# Output of a DFT surrogate for known or invented materials (not simulated directly)

We ran ML-DFT (r2SCAN) on Sc₃Zr₉Mg₁₄Sr₁₄ in R3m, No. 160 and found that its formation energy is 0.1 eV per atom.

When GaAlMg in P6̄m2, No. 187 is calculated with ML-DFT (r2SCAN), the formation energy is -0.1 eV per atom.

We ran ML-r2SCAN+rVV10 on NpTl₂Br₆ in P2₁/c, No. 14 and found that its formation energy is -1.4 eV per atom.

We ran ML-DFT (r2SCAN) on Zn₂Nb₃Hf₄Ca₃N₁₁ in R3̄m, No. 166 and found that its formation energy is -1.5 eV per atom.